Estimates for ideal, clean interfaces

ML-predicted r2SCAN+rVV10 predicts that Cmcm Nb2B3(010) on F-43m LiZnN(110) (remark: this method failed a lab check: work of separation) has a work of separation of 3.4 J m-2.
ML-predicted r2SCAN+rVV10 gives trigonal SiTe2(0001)/orthorhombic Cd2GeAs4(100) (remark: this method failed a lab check: work of separation) a work of separation of 0.4 J m-2.
ML-predicted r2SCAN+rVV10 gives I4/mcm Mo2B(001) on Pm-3n Mo3Ga(100) a work of separation of 5.1 J m-2.
ML-predicted r2SCAN+rVV10 predicts that orthorhombic ZrPtGe(100)/body-centered cubic Nb(110) has a work of separation of 3.7 J m-2.
ML-predicted r2SCAN+rVV10 predicts that rhombohedral Sb(01-15)/trigonal Ge2Sb2Te5(0001) (remark: this method failed a lab check: work of separation) has a work of separation of 0.2 J m-2.
ML-predicted r2SCAN+rVV10 gives Immm Nb3B4(101) on P63/mmc Os(0001) a work of separation of 5.1 J m-2.
ML-predicted r2SCAN+rVV10 predicts that monoclinic ZnV2O6(001)/cubic KCl(100) has a work of separation of 0.3 J m-2.
ML-predicted r2SCAN+rVV10 predicts that tetragonal InBi(102)/Cu3Au-type VIr3(111) has a work of separation of 2.2 J m-2.
ML-predicted r2SCAN+rVV10 gives cubic ZrN(100)/body-centered cubic Mo(111) a work of separation of 2.9 J m-2.
ML-predicted r2SCAN+rVV10 gives body-centered cubic Ta(100)/hexagonal LaCu2(10-11) a work of separation of 2.9 J m-2.
ML-predicted r2SCAN+rVV10 gives P42/nmc ZrO2(001) on Pnma Ca2Ge(100) a work of separation of 1.3 J m-2.
ML-predicted r2SCAN+rVV10 predicts that P4/mbm Hf3Si2(110) on P63mc Ru7B3(10-10) has a work of separation of 5.7 J m-2.
ML-predicted r2SCAN+rVV10 predicts that hexagonal WN(10-12)/cubic AlAs(110) (remark: this method failed a lab check: work of separation) has a work of separation of 2.5 J m-2.
ML-predicted r2SCAN+rVV10 gives orthorhombic WTe2(001)/trigonal SrMg2N2(0001) (remark: this method failed a lab check: work of separation) a work of separation of 0.6 J m-2.
ML-predicted r2SCAN+rVV10 predicts that Fm-3m Co(100) on P6/mmm ZrB2(10-11) has a work of separation of 3.8 J m-2.
ML-predicted r2SCAN+rVV10 gives tetragonal CaO2(001)/trirutile-type MgTa2O6(100) a work of separation of 0.5 J m-2.